Estimated by a model fitted to DFT

hexagonal SiC (silicon carbide) (P63mc, #186), diffusion of Si-site Ni via Si vacancies, 4H, doubly negative; surrogate DFT-r2SCAN; migration barrier: 3.39 eV
monoclinic InGaZnO4 (IGZO) (P2/m, #10), interstitial Fe atom adjacent to a Ga-site vacancy, an ordered alloy; estimated DFT-HSE06 (remark: shallow levels aren't counted); ε(0/−) − E_v: 1.71 eV